Estimates, from a fitted model

ML-estimated shear modulus G [GPa]:
LaGd2CoO6 is 67
SOs₃ is 100
CdBi2F8 is 26
Y₂AlN is 67
Mn₂AlTe₂ is 18
K₂Hg₃S₄ is 12
Nb₂V₃In₅P₂O₂₅ is 41
ZrVCo (space group P63/mmc) is 43
CsGe₃Cl₁₁ is 5.1
tricobalt nitride is 78
LaAlCo₄ is 42
VCl5 is 5.7
Ca6Mn7F26 is 30
CdGe₂SeN₂O₄ is 21
SrEu₂Bi₂O₇ is 46
Ti₄InN₃ is 110
Sr2Ga9Fe3Co12Pd is 58
Si₀.₉₃Al₀.₀₇O₁.₉₈₄H₀.₀₁₉ (space group P4₂/mnm) is 190
Cl₁.₉₈I₀.₀₂O₇ is 6.2
Ga0.95In0.05As is 44
SrZn(SiO3)2 is 58
Nb₅Ni₆ is 78
cubic ZrZnF₆ is 33
Ni₂Pt is 80